Estimated by a model fitted to DFT

When V_Si-mediated Zn_Si diffusion in 4H-SiC (q = -4) is calculated with ML-estimated DFT-r2SCAN, the migration barrier is 3.39 eV. We ran ML-predicted DFT-r2SCAN on Cd_i migration in zincblende AlAs (q = +2) and found that its migration barrier is 0.64 eV. We ran ML-estimated DFT-HSE06 on S migration by the interstitial mechanism in HfO2 in P21/c (monoclinic, charge 0) and found that its migration barrier is 1.91 eV. When Fe_i migration in zircon-type ZrSiO4 (q = +2) is calculated with surrogate DFT-r2SCAN, the migration barrier is 0.55 eV. We ran ML-predicted DFT-r2SCAN on In migration by the vacancy mechanism in TiC in Fm-3m (rock-salt, on C's site, paired with a vacancy of C) and found that its migration barrier is 5.53 eV. When V_Si-mediated Ru_Si diffusion in diamond-cubic Si (q = -1) is calculated with estimated DFT-r2SCAN, the migration barrier is 1.51 eV. We ran ML-estimated DFT-r2SCAN on interstitial vanadium diffusion in zircon-type HfSiO4 (q = +1) and found that its migration barrier is 0.82 eV. We ran ML-estimated DFT-r2SCAN on Zr migration by the interstitial mechanism in WSe2 in P63/mmc (bulk 2H, charge +1) and found that its migration barrier is 1.86 eV. We ran ML-predicted DFT-r2SCAN on Pd_i migration in monoclinic ZrO2 (q = +3) and found that its migration barrier is 3.34 eV. We ran ML-estimated DFT-r2SCAN on Si_i migration in zincblende CdTe (q = +2) and found that its migration barrier is 0.67 eV. We ran ML-DFT-r2SCAN on In_i migration in fluorite-type CaF2 (q = +1) and found that its migration barrier is 1.27 eV. We ran surrogate DFT-r2SCAN on V_Si-mediated As_Si diffusion in fluorite-type CoSi2 and found that its migration barrier is 1.9 eV. We ran ML-estimated DFT-r2SCAN on Cu migration by the interstitial mechanism in WS2 in P63/mmc (bulk 2H, charge +2) and found that its migration barrier is 0.61 eV. We ran ML-DFT-r2SCAN on Ca_i migration in zincblende BN (q = +2) and found that its migration barrier is 2 eV. We ran ML-estimated DFT-HSE06 on Cl_i migration in bulk 2H-MoS2 (q = +1) and found that its migration barrier is 0.81 eV. When Re migration by the interstitial mechanism in Ga2O3 in C2/m (β-phase, charge +2) is calculated with ML-predicted DFT-r2SCAN, the migration barrier is 1.11 eV. When Co_i migration in ordered zincblende Si0.5Ge0.5 (q = +1) is calculated with ML-predicted DFT-r2SCAN, the migration barrier is 0.61 eV. We ran ML-DFT-HSE06 on Co_i migration in zincblende ZnTe (q = +1) and found that its migration barrier is 0.54 eV. When Y_i migration in orthorhombic Si2N2O (q = +3) is calculated with ML-DFT-r2SCAN, the migration barrier is 1.29 eV. When W_i migration in ordered crystalline ZnGaInO4 (q = +2) is calculated with ML-estimated DFT-r2SCAN, the migration barrier is 1.14 eV. When Be_i migration in zincblende GaP (q = 0) is calculated with estimated DFT-HSE06, the migration barrier is 0.87 eV. We ran ML-DFT-r2SCAN on Sr_i migration in diamond-cubic Ge (q = +2) and found that its migration barrier is 1.39 eV. When Au_i migration in rhombohedral TaLiO3 (q = -1) is calculated with ML-predicted DFT-r2SCAN, the migration barrier is 1.1 eV. We ran ML-estimated DFT-r2SCAN on W_i migration in zincblende InP (q = +2) and found that its migration barrier is 1.31 eV. When Ag_i migration in bixbyite Sc2O3 (q = 0) is calculated with ML-estimated DFT-r2SCAN, the migration barrier is 1.1 eV. We ran estimated DFT-r2SCAN on Mn migration by the interstitial mechanism in GaSb in F-43m (zinc-blende, charge +2) and found that its migration barrier is 0.57 eV. We ran ML-DFT-HSE06 on V_Ti-mediated Ni_Ti diffusion in rutile TiO2 (q = -2) and found that its migration barrier is 1.81 eV. When H migration by the interstitial mechanism in GeO2 in P3121 (α-quartz, charge -1) is calculated with ML-DFT-r2SCAN, the migration barrier is 0.63 eV. When Co migration by the vacancy mechanism in NiSi in Pnma (orthorhombic, on Si's site, paired with a vacancy of Si) is calculated with ML-predicted DFT-r2SCAN, the migration barrier is 1.79 eV. We ran ML-predicted DFT-r2SCAN on V_N-mediated C_N diffusion in β-Si3N4 (q = +2) and found that its migration barrier is 4.13 eV. When P migration by the vacancy mechanism in TaN in P-6m2 (WC-type, on Ta's site, paired with a vacancy of Ta) is calculated with ML-predicted DFT-r2SCAN, the migration barrier is 3.33 eV. We ran surrogate DFT-HSE06 on In_i migration in rhombohedral AlLaO3 (q = +3) and found that its migration barrier is 1.18 eV.